formula & space group & case & functional & migration barrier [eV] \\
\hline
Be₂Ge₅N₈ & Pmn2₁ & Ge diffusion via vacancies, ion charge: 2, path: the easiest & ML-r2SCAN on a learned potential's paths & 2.1 \\
Eu₄SI₆ & P6₃mc & Eu diffusion via vacancies, ion charge: 2, path: the easiest & ML-HSE06 on a learned potential's paths & 1.6 \\
ordered GeTe₀.₂₅S₀.₇₅ & P-1 & Ge diffusion via vacancies, ion charge: 2, path: the easiest & ML-r2SCAN+rVV10 on a learned potential's paths & 0.8 \\
ordered Mg₀.₁₂₅Zn₀.₈₇₅S & P-62m & Mg hopping between interstitial positions, ion charge: 2, path: the easiest & ML-HSE06 on a learned potential's paths & 1.0 \\